Estimates, from a fitted model

# ML-estimated fundamental gap [eV]; ML-estimated Debye temperature θ_D [K]
TiAg₂S₃: 1.13 202
Cu₂CdGeS₁.₀₅Se₂.₉₅: 1.50 242
B0.96Br0.04: 2.27 1127
CsAg₃S₁.₉O₀.₁ (C2/m): 1.30 157
Cd₄SeBr₆: 3.12 145
CaMg₁.₃₂Zn₀.₆₈N₂ (P3̄m1): 2.74 586
Na6Sn5Se9S2: 1.72 202
HgBaS3: 2.36 183
AgBiS₀.₉₈Se₁.₀₂: 0.64 185
CuIn0.12Ga0.88S1.88Se0.12: 2.23 332
Al₂Fe₃Ge₃ (P1̄): 0.15 465
AlFeGd₂O₆: 2.74 515
Te₃Au₂SeI₄Cl₆: 1.53 123
Sr3Nb2S9: 1.85 270
Mo₀.₉₆Te₀.₀₄O₂: 1.10 545
Na₂Ge₂Fe₃S₈: 1.73 271
TlF₄NCl₄: 3.02 140
As₄Cu₉Cl₂O₁₈ (P1̄): 2.42 359
Ba₀.₈Mg₀.₂SiN₂: 4.19 436
NaHfSbS4: 1.87 213
BiGaY₄S₉: 1.99 292
Cd₈BaSb₂P₄: 0.49 209
K₂Re₀.₉₆Mn₀.₀₄H₉: 5.37 262
Li₄.₂₆Ga₀.₇₄TeO₆: 4.74 569